Machine-learning estimates, not calculations

HfZrO4 in Pc, Lu on Zr's site next to interstitial C, an ordered alloy; ML-estimated HSE06; binding energy (neutral defects, > 0 is attractive) 2.96 eV
zinc-blende InP in F-43m, As on In's site next to B on In's site; ML-HSE06; binding energy (As(In)⁰ + B(In)⁰ → (As(In)–B(In))⁰, > 0 is attractive) 0.13 eV
monoclinic ZrO₂, vacancy-Lu pair (v(O)–Lu(Zr)); estimated HSE06; binding energy (neutral defects, > 0 is attractive) 3.93 eV
zircon-type HfSiO₄, Y-Mg pair (Y(Hf)–Mg(Si)); surrogate HSE06; binding energy (Mg(Si)⁰ + Y(Hf)¹⁻ → (Mg(Si)–Y(Hf))¹⁻, > 0 is attractive) 0.3 eV
diamond-cubic Ge in Fd-3m, P on Ge's site next to Te on Ge's site; ML-estimated HSE06; binding energy (P(Ge)¹⁺ + Te(Ge)²⁺ + 2 e⁻ → (P(Ge)–Te(Ge))¹⁺, > 0 is attractive) 0.33 eV
α-quartz SiO2 in P3221, Ag on Si's site next to interstitial Cr; estimated HSE06; binding energy (Ag(Si)³⁻ + Crᵢ⁰ → (Ag(Si)–Crᵢ)³⁻, > 0 is attractive) 1.34 eV
BN in F-43m, interstitial B next to interstitial F; ML-HSE06; binding energy (neutral defects, > 0 is attractive) 5.54 eV
ZB GaAs, F-vacancy pair (Fᵢ–v(As)); ML-predicted HSE06; binding energy (neutral defects, > 0 is attractive) 2.46 eV
4H-SiC, Sb-B pair (Sb(C)–B(C)); ML-estimated HSE06; binding energy (B(C)⁰ + Sb(C)¹⁺ → (B(C)–Sb(C))¹⁺, > 0 is attractive) 0.79 eV
B3 AlAs, Sb-Be pair (Sb(Al)–Be(Al)); ML-estimated HSE06; binding energy (Be(Al)¹⁻ + Sb(Al)⁰ → (Be(Al)–Sb(Al))¹⁻, > 0 is attractive) 0.17 eV
cubic diamond (C), C-Si pair (Cᵢ–Si(C)); surrogate HSE06; binding energy (Si(C)⁰ + Cᵢ¹⁻ → (Si(C)–Cᵢ)¹⁻, > 0 is attractive) 2.11 eV
cubic GaP, Mn-O pair (Mnᵢ–O(P)); estimated HSE06; binding energy (neutral defects, > 0 is attractive) 1.3 eV
wurtzite GaN in P6₃mc, Mg-Hf pair (Mg(Ga)–Hf(Ga)); ML-predicted HSE06; binding energy (neutral defects, > 0 is attractive) 3.61 eV
m-HfO₂, Se-Al pair (Se(O)–Al(Hf)); surrogate HSE06; binding energy (Al(Hf)¹⁻ + Se(O)⁴⁺ → (Al(Hf)–Se(O))³⁺, > 0 is attractive) 3.54 eV
2H-MoS2 in P63/mmc, F on S's site next to Si on S's site; estimated HSE06; binding energy (F(S)⁰ + Si(S)¹⁻ → (F(S)–Si(S))¹⁻, > 0 is attractive) 0.69 eV
alpha-quartz GeO₂, N-B pair (N(O)–B(Ge)); surrogate HSE06; binding energy (B(Ge)¹⁺ + N(O)²⁺ → (B(Ge)–N(O))³⁺, > 0 is attractive) 2.82 eV
α-Al₂O₃, Na-F pair (Na(Al)–F(O)); ML-HSE06; binding energy (F(O)¹⁺ + Na(Al)¹⁻ → (F(O)–Na(Al))⁰, > 0 is attractive) 1.28 eV
wurtzite AlN in P6₃mc, O-H pair (Oᵢ–Hᵢ); surrogate HSE06; binding energy (n-type limit, E_F = E_c, > 0 is attractive) -0.67 eV
diamond cubic Si in Fd-3m, Se-Sb pair (Se(Si)–Sb(Si)); ML-estimated HSE06; binding energy (Sb(Si)¹⁺ + Se(Si)⁰ + e⁻ → (Sb(Si)–Se(Si))⁰, > 0 is attractive) 0.78 eV
β-Si₃N₄, Zn-Al pair (Zn(Si)–Al(Si)); ML-estimated HSE06; binding energy (neutral defects, > 0 is attractive) 0.38 eV
tetragonal SnO, Cl-Ti pair (Clᵢ–Ti(Sn)); ML-predicted HSE06; binding energy (Ti(Sn)⁰ + Clᵢ¹⁻ → (Ti(Sn)–Clᵢ)¹⁻, > 0 is attractive) 0.36 eV
cubic Y2O3 in Ia-3, N on O's site next to N on O's site; estimated HSE06; binding energy (N(O)⁰ + N(O)²⁺ → (N(O)–N(O))²⁺, > 0 is attractive) 2.8 eV
InGaZnO₄ in P2/m, O-Zn pair (Oᵢ–Zn(Ga)), ordered alloy phase; ML-estimated HSE06; binding energy (Zn(Ga)¹⁻ + Oᵢ⁰ → (Zn(Ga)–Oᵢ)¹⁻, > 0 is attractive) 0.07 eV
2H-WS2 in P63/mmc, C on S's site next to F on S's site; ML-HSE06; binding energy (C(S)¹⁻ + F(S)¹⁺ → (C(S)–F(S))⁰, > 0 is attractive) 0.8 eV